Estimates, from a fitted model

Here we consider Rb0.6Cs2.4Bi2Cl9, which has an ML-estimated direct band gap of 3.00 eV.

KCl0.98Br0.02O3 has an ML-estimated direct gap of 8.86 eV.